Estimated by a model fitted to DFT

ML-predicted r2SCAN+rVV10 run on Pd2Si(0001) deposited on MgO2H2(0001) (remark: this method failed a lab check: work of separation) finished: work of separation = 0.59 J/m²
ML-predicted r2SCAN+rVV10 run on CuTe(001) deposited on Pt2Si(101) finished: work of separation = 0.86 J/m²
ML-predicted r2SCAN+rVV10 run on ScAl3(111) deposited on CaSnF6(01-12) (remark: this method failed a lab check: work of separation) finished: work of separation = 0.81 J/m²
ML-predicted r2SCAN+rVV10 run on NbSe3(10-1) deposited on YAg(110) finished: work of separation = 2.15 J/m²
ML-predicted r2SCAN+rVV10 run on YSe(100) deposited on TbAs(100) finished: work of separation = 1.49 J/m²
ML-predicted r2SCAN+rVV10 run on Au(001) bonded to anatase-structured TiO2(101) (remark: this method failed a lab check: a work of adhesion's change between two substrates) finished: work of separation = 0.55 J/m²
ML-predicted r2SCAN+rVV10 run on Pm-3m YPd3(110) on I-42d CdGeAs2(100) (remark: this method failed a lab check: work of separation) finished: work of separation = 2.39 J/m²
ML-predicted r2SCAN+rVV10 run on Ta2C(0001) deposited on TaB2(0001) finished: work of separation = 6.66 J/m²
ML-predicted r2SCAN+rVV10 run on TiAl3(112) deposited on SnSe(100) [Pnma] (remark: this method failed a lab check: work of separation) finished: work of separation = 0.88 J/m²
ML-predicted r2SCAN+rVV10 run on tetragonal MoO2(100) deposited on Ca2ZnN2(001) (remark: this method failed a lab check: work of separation) finished: work of separation = 1.06 J/m²
ML-predicted r2SCAN+rVV10 run on Hf5Ge3(10-10) deposited on BaAu2P4(001) (remark: this method failed a lab check: work of separation) finished: work of separation = 3.45 J/m²
ML-predicted r2SCAN+rVV10 run on ZrSi2(001) deposited on Al(111) finished: work of separation = 2.11 J/m²
ML-predicted r2SCAN+rVV10 run on CsHgF3(100) deposited on MgTe(10-10) finished: work of separation = 1.51 J/m²
ML-predicted r2SCAN+rVV10 run on Mo2B(001) deposited on t-HfO2(001) (remark: this method failed a lab check: work of separation) finished: work of separation = 2.15 J/m²
ML-predicted r2SCAN+rVV10 run on NbAu2(11-20) deposited on LiBr(100) (remark: this method failed a lab check: work of separation) finished: work of separation = 0.65 J/m²
ML-predicted r2SCAN+rVV10 run on MoSi2(110) deposited on BaTe2(101) (remark: this method failed a lab check: work of separation) finished: work of separation = 1.29 J/m²
ML-predicted r2SCAN+rVV10 run on TmAu(100) deposited on Zr3Al3C5(0001) finished: work of separation = 2.95 J/m²
ML-predicted r2SCAN+rVV10 run on PtTe2(0001) deposited on PdCoO2(01-15) finished: work of separation = 1.61 J/m²
ML-predicted r2SCAN+rVV10 run on Ta3N5(001) deposited on NaTmS2(0001) finished: work of separation = 1.08 J/m²
ML-predicted r2SCAN+rVV10 run on hexagonal NbN(10-11) deposited on Ag2SO4(001) (remark: this method failed a lab check: work of separation) finished: work of separation = 2.53 J/m²
ML-predicted r2SCAN+rVV10 run on Ca(111) bonded to graphite-structured C(0001) (remark: this method failed its lab check) finished: work of separation = 0.73 J/m²
ML-predicted r2SCAN+rVV10 run on C2/m Ni3Sn4(100) on P63/mmc Hf2S(0001) finished: work of separation = 3.59 J/m²
ML-predicted r2SCAN+rVV10 run on ZnAl2O4(110) deposited on AgInS2(110) finished: work of separation = 1.15 J/m²
ML-predicted r2SCAN+rVV10 run on Zr5Si3(10-10) deposited on SnO(001) (remark: this method failed a lab check: work of separation) finished: work of separation = 1.48 J/m²